Machine-learned estimates follow: all values approximate what the named method would give, and none is a calculation or measurement. Some random noise has been added.

Method: ML-hybrid DFT (HSE06); property: pair binding energy for neutral defects (isolated defects minus complex); structure: a vacancy of P next to interstitial Cl in zinc-blende InP (F-43m); value: 4.4 eV.
For Pd at an interstitial site paired with Fe at an interstitial site in cubic Y₂O₃ (Ia3̄), we find the ML-hybrid DFT (HSE06) binding energy Eb (positive = bound) for neutral defects to be 1.39 eV.
Entry for C<sub>i</sub>–F<sub>i</sub> in zinc monoselenide: ML-hybrid DFT (HSE06) E<sub>b</sub> (neutral defects, isolated defects minus complex) = 1.97 eV.
When Cd on Sn's site next to S on O's site in alpha-SnO (P4/nmm) is treated with ML-hybrid DFT (HSE06), the association energy for neutral defects (isolated defects minus complex) is about 0.89 eV.
For reference, the ML-hybrid DFT (HSE06) binding energy of the complex (energy cost of separating the pair) for neutral pair from neutral constituents for substitutional bismuth on the sulfur site adjacent to interstitial lithium (Bi_S–Liᵢ) in zinc-blende ZnS is 2.3 eV.
Q: What is the ML-hybrid DFT (HSE06) E_b for neutral defects (positive if bound) for Na on Sc's site next to interstitial S in cubic Sc2O3 (Ia-3)? A: 2.2 eV.
Applied to a pair made of iron replacing zirconium and hafnium replacing silicon in zircon (O4SiZr), ML-hybrid DFT (HSE06) gives the binding energy of the complex (neutral pair from neutral constituents, positive means attraction) as 0.77 eV.
The binding energy (positive if they attract) (between neutral defects) for the complex formed by a Pt-for-B substitution and a Zr-for-B substitution in h-BN, according to ML-hybrid DFT (HSE06), is about 1.2 eV.
Note that the ML-hybrid DFT (HSE06) binding energy (positive if they attract) (between neutral defects) for the Ta interstitial next to a Zr substitutional on Hf in m-hafnia is 0.9 eV.
